Estimated by a model fitted to DFT

hexagonal ScTe(10-11) deposited on rhombohedral Ni3C(11-23) was studied in surrogate r2SCAN+rVV10, where its work of separation equals 3.12 J/m².
Within surrogate r2SCAN+rVV10, tetragonal AgIn5Se8(001) deposited on tetragonal KrF2(101) is found to have a work of separation of 0.21 J/m².
Within surrogate r2SCAN+rVV10, P4/mmm FePt(001) on Fm-3m ThN(111) is found to have a work of separation of 4.36 J/m².
Within surrogate r2SCAN+rVV10, P42/mcm AgTaF6(001) on Fm-3m K2PtCl6(100) is found to have a work of separation of 0.53 J/m².
Within surrogate r2SCAN+rVV10, orthorhombic Ba2In2O5(100) deposited on hexagonal InN(10-10) is found to have a work of separation of 2.42 J/m².
Within surrogate r2SCAN+rVV10, orthorhombic perovskite SrNbO3(010) deposited on tetragonal Pb2ZrTiO6(100) [perovskite (110)] (remark: this method failed a lab check: work of separation) is found to have a work of separation of 1.86 J/m².
Within surrogate r2SCAN+rVV10, rhombohedral KLaO2(10-14) deposited on cubic LaN(100) is found to have a work of separation of 1.44 J/m².
tetragonal ZnF2(100) deposited on anti-K2NiF4-type Ca4P2O(001) was studied in surrogate r2SCAN+rVV10, where its work of separation equals 1.56 J/m².